Output of a DFT surrogate for materials that may not exist (not calculations):

Within ML-r²SCAN+rVV10 with HSE06 band edges, P-6m2 WN(0001) on Fm-3m AgCl(110), fit 2 (remark: this method failed a lab check) is found to have an electron Schottky barrier of 0.5 eV.